Output of a DFT surrogate for possibly hypothetical materials (not simulated directly).

ML-r²SCAN+rVV10 with HSE06 band edges predicts that cubic LaPd₃(110) on a cubic TiPtGe(110) substrate (remark: this method failed a lab check) has an electron Schottky barrier of 1.1 eV.

ML-r²SCAN+rVV10 with HSE06 band edges gives C49 ZrSi₂(010) on a cubic KTaO₃(110) substrate (remark: this method failed a lab check) an electron Schottky barrier of -0.2 eV.

ML-r²SCAN+rVV10 with HSE06 band edges predicts that orthorhombic Y₄C₅(010) on a cubic Li₂AgSb(110) substrate (remark: this method failed a lab check) has an electron Schottky barrier of 0.9 eV.

ML-r²SCAN+rVV10 with HSE06 band edges predicts that Im-3m Nb(110) on P43212 Y2Ge2O7(001), fit 2 (remark: this method failed a lab check) has an electron Schottky barrier of 1.1 eV.

ML-r²SCAN+rVV10 with HSE06 band edges gives hexagonal La(0001) on a fergusonite GdNbO₄(110) substrate, coincidence cell 3 (remark: this method failed a lab check; 4f levels left out) an electron Schottky barrier of 0.7 eV.

ML-r²SCAN+rVV10 with HSE06 band edges predicts that hexagonal Hf₅Si₃(101̄0) on a trigonal La₂O₃(0001) substrate (remark: this method failed a lab check) has an electron Schottky barrier of 1.1 eV.

ML-r²SCAN+rVV10 with HSE06 band edges gives tetragonal MoO₂(100) on a cubic MgSe(100) substrate (remark: this method failed a lab check) an electron Schottky barrier of 2.3 eV.

ML-r²SCAN+rVV10 with HSE06 band edges gives bcc Cr(100) on a hexagonal Na₃P(0001) substrate (remark: this method failed a lab check) an electron Schottky barrier of -0.3 eV.

ML-r²SCAN+rVV10 with HSE06 band edges predicts that fcc Al(110) on a tetragonal CdZnTe₂(001) [zincblende (100)] substrate (remark: this method failed a lab check) has an electron Schottky barrier of 0.7 eV.

ML-r²SCAN+rVV10 with HSE06 band edges predicts that trigonal NiTe₂(0001) on a cubic CaSe(100) substrate (remark: this method failed a lab check) has an electron Schottky barrier of 2.1 eV.

ML-r²SCAN+rVV10 with HSE06 band edges predicts that rhombohedral Ni₃S₂(101̄1) on a rhombohedral ZrCl₂(0001) substrate (remark: this method failed a lab check) has an electron Schottky barrier of 1.1 eV.

ML-r²SCAN+rVV10 with HSE06 band edges gives Pm-3m BaMoO3(100) on R-3m BaTiF6(11-20) (remark: this method failed a lab check) an electron Schottky barrier of 0.5 eV.

ML-r²SCAN+rVV10 with HSE06 band edges predicts that body-centered tetragonal In(101) on a cubic BAs(110) substrate (remark: this method failed a lab check) has an electron Schottky barrier of 1.5 eV.

ML-r²SCAN+rVV10 with HSE06 band edges predicts that Fm-3m Au(111) on P21/m V2O5(001) (remark: this method failed a lab check) has an electron Schottky barrier of 0.3 eV.

ML-r²SCAN+rVV10 with HSE06 band edges predicts that orthorhombic TiSi(001) on an orthorhombic Li₂PdO₂(001) substrate (remark: this method failed a lab check) has an electron Schottky barrier of 0.9 eV.

ML-r²SCAN+rVV10 with HSE06 band edges predicts that hexagonal NbN(101̄0) on a cubic ScPdSb(110) substrate (remark: this method failed a lab check) has an electron Schottky barrier of 0.4 eV.